According to ML-r²SCAN, the (100) surface of Ba2CaO3 (P21/c) has an E$_{vac}$ − E$_{VBM}$ of 3.20 eV.